Rough figures, taken from calculations and perturbed at random.

Approximate DFT-r2SCAN | migration of the Ge<sub>Ru</sub>–Va<sub>Ru</sub> pair in hcp ruthenium (P6<sub>3</sub>/mmc, no. 194) | solute-vacancy binding energy (positive when binding is favorable) | about 0.51 eV
Based on approximate DFT-HSE06, the metastable E(−/2−) - E<sub>VBM</sub> for the O-Ge pair (O<sub>i</sub>–Ge<sub>Si</sub>) in β-silicon nitride (P6<sub>3</sub>/m, no. 176) (remark: the host may rearrange around Ge_Si–O_i(-2)) is estimated at 2.22 eV.
As for interstitial Ru (Ru<sub>i</sub>) diffusion in monoclinic hafnium oxide (P2<sub>1</sub>/c, no. 14, charge state +1, unpaired electrons: 1), the upper bound for the barrier height of long-range 3-D migration with approximate DFT-r2SCAN comes out at 3.60 eV.
Property: CBM of Ge relative to Si<sub>0.25</sub>Ge<sub>0.75</sub>; system: the interface of Ge on Si0.25Ge0.75(001) (remark: the alloy is an ordered stand-in); approximate DFT-HSE06 value: about 0.3 eV.
With the approximate r2SCAN+rVV10 with HSE06 band edges functional, the CBM of Rb<sub>2</sub>PtC<sub>2</sub> relative to InSbS<sub>3</sub> for trigonal Rb<sub>2</sub>PtC<sub>2</sub>(10-10) on an orthorhombic InSbS<sub>3</sub>(001) substrate works out to about 1.84 eV.
For reference, the approximate DFT-r2SCAN E<sub>seg</sub> (relative to bulk Si<sub>0.5</sub>Ge<sub>0.5</sub>) for a substitutional Bi impurity (Ge or Si site) at the Si<sub>0.5</sub>Ge<sub>0.5</sub>-on-Si(111) interface (1.95×10¹⁴ atoms/cm²) (remark: the alloy is an ordered stand-in) is about -0.1 eV.
Entry for interstitial Zn (Zn<sub>i</sub>) diffusion in orthorhombic yttrium fluoride (Pnma, no. 62, charge state +2): approximate DFT-r2SCAN migration energy (E<sub>m</sub>) parallel to [0 1 0] = about 1.47 eV.
For a system consisting of GeSe/PtSe<sub>2</sub> bilayer (remark: this method failed a lab check: barrier for holes), the approximate r2SCAN+rVV10 with HSE06 band edges VBM of PtSe<sub>2</sub> relative to GeSe is -0.7 eV.
As for the Ge/Si(001) heterojunction with O incorporated interstitially at the interface (1.69×10¹⁴ atoms/cm²) (remark: a nearly equal site gives another shift), the ΔE<sub>seg</sub> (bulk Si → interface) with approximate DFT-HSE06 comes out at -0.05 eV.
For the ΔE<sub>seg</sub> (bulk Si → interface) for the F interstitial at the interface between Si<sub>0.5</sub>Ge<sub>0.5</sub> and the Si(001) substrate (1.69×10¹⁴ atoms/cm²) (remark: the alloy is an ordered stand-in), the approximate DFT-HSE06 value is -0.07 eV.
